compound & space group & system & functional & result \\
\hline
Pd2Pt3Sb2 & C2/m & (100) surface & ML-RPBE & RPBE adsorption energy of H -0.07 eV \\
tetragonal SnGa₆Mg & #123 & (101) facet & ML-RPBE & E_ads of CO (RPBE) -0.20 eV \\
CaPtZnGa2 & Imm2 & (010) surface & ML-r²SCAN & meta-GGA (r2SCAN) adsorption energy for *F -1.96 eV \\
monoclinic Al₂CrGe₂W₄O₁₈ & #14 & (101̄) facet & ML-r²SCAN & meta-GGA (r2SCAN) adsorption energy for *H -0.48 eV \\
rhombohedral ordered Ge₀.₂₅Si₀.₇₅C & #160 & (011̄8) facet & ML-RPBE & RPBE adsorption energy of O 0.12 eV \\
rhombohedral ordered Ge₀.₇₅Si₀.₂₅ & #148 & (011̄2) facet & ML-RPBE & E_ads of CO (RPBE) -0.53 eV \\
hexagonal Nd & #194 & (101̄1) facet & ML-RPBE & RPBE adsorption energy of H -0.78 eV \\
rhombohedral Zn₆LiGe₅ & #166 & (0001) facet & an ML model of the study of adsorption in HSE06+D4 (starting from r2SCAN's structures) & S adsorption energy (HSE06+D4) -0.64 eV \\
monoclinic Cu₈Sc₃ & #12 & (113) facet & ML-RPBE & RPBE adsorption energy of N -1.08 eV \\
tetragonal Ru₂LaGe₂ & #139 & (114) facet & ML-RPBE & RPBE adsorption energy of N -0.12 eV \\
orthorhombic Au₆Zr₄Hf & #63 & (001) facet & ML-RPBE & RPBE adsorption energy of C 2.04 eV \\
monoclinic Mg₃TaN₅ & #8 & (010) facet & ML-RPBE & RPBE adsorption energy of H -0.74 eV \\
orthorhombic Au₇Ca₂ & #63 & (150) facet & ML-RPBE & RPBE adsorption energy of H 0.02 eV \\
tetragonal BeCo₅Si₄ & #123 & (001) facet & ML-RPBE & RPBE adsorption energy of N -0.33 eV \\
RhCaB2 & Pmma & (100) surface & an ML model of the study of adsorption in HSE06 (starting from r2SCAN's structures) & E_ads(S) from HSE06 -2.72 eV \\
monoclinic CdSmB₅O₁₀ & #14 & (100) facet & an ML model of the study of adsorption in HSE06 (starting from r2SCAN's structures) & ΔE_ads(H₂O) at the HSE06 level -0.97 eV \\